# Values estimated by a neural network for known or invented materials (not first-principles results)

ML-r²SCAN run on Y₃As₄Rh₂Au₂ in C2 finished: ε2^inter(1.25 eV) = 18.2
ML-r²SCAN run on Y₆NiSe₃S₂ in C2/m finished: bulk modulus of elasticity = 77 GPa
ML-r2SCAN+rVV10 run on Yb8Y6NiI14Br12 in P21 finished: V/N = 34.9 Å³/atom
ML-r2SCAN+rVV10 run on Co (0001) bonded to C-terminated tungsten carbide-type MoC (0001) (remark: this method failed a lab check) finished: Young's contact angle = 0 deg
ML-HSE06 + spin-orbit coupling run on In₀.₃₇₅Al₀.₆₂₅As₀.₆₈₇₅P₀.₃₁₂₅/Al₀.₄₃₇₅Ga₀.₅₆₂₅P₀.₅₆₂₅Sb₀.₄₃₇₅ heterojunction, strained to InP (001) finished: predicted Eg(In₀.₃₇₅Al₀.₆₂₅As₀.₆₈₇₅P₀.₃₁₂₅) = 1.76 eV
ML-r²SCAN run on rubidium titanium tin oxide (Rb₂Ti₂Sn₂O₇) in R3̄m finished: in-plane (ab) electron effective mass = 0.87 m₀
ML-r2SCAN+rVV10 run on CsRbSn2Se2O2 in C2/m finished: hole eff. mass (c direction) = 2.32 m₀
ML-r2SCAN+U run on strontium vanadium oxide (SrV₂O₄) in P2₁/c, (001)-oriented surface finished: predicted surface electronic gap = 0.74 eV